Estimates for ideal, clean interfaces

Calculations on cubic YIr2(100) on fcc Pt(110) with ML-estimated r2SCAN+rVV10 yield a work of interfacial separation of 4.94 J m⁻².
Calculations on rock-salt LiF(100) on cubic CsPbBr3(110) with ML-estimated r2SCAN+rVV10 yield a work of interfacial separation of 0.19 J m⁻².
With ML-estimated r2SCAN+rVV10, we obtain for hexagonal Nb2AlC(0001) on rhombohedral KPrO2(0001) (remark: this method failed a lab check: work of separation) a work of interfacial separation of 0.45 J m⁻².
Calculations on α-Pt2Si(100) on defect chalcopyrite ZnIn2Te4(100) with ML-estimated r2SCAN+rVV10 (remark: this method failed a lab check: work of separation) yield a work of interfacial separation of 1.22 J m⁻².
Calculations on orthorhombic IrSi(010) on hexagonal ZrB2(10-11) with ML-estimated r2SCAN+rVV10 yield a work of interfacial separation of 3.5 J m⁻².
With ML-estimated r2SCAN+rVV10, we obtain for Re(0001) deposited on BaF2(111) (fluorite type) (remark: this method failed a lab check: a work of adhesion's change between two substrates) a work of separation (WoS) of 0.67 J m⁻².
Calculations on rhombohedral RbTbS2(10-11) on hexagonal MoTe2(0001) with ML-estimated r2SCAN+rVV10 yield a work of interfacial separation of 0.22 J m⁻².
With ML-estimated r2SCAN+rVV10, we obtain for Im-3m W(110) on Fm-3m Rh2P(111) a work of interfacial separation of 3.83 J m⁻².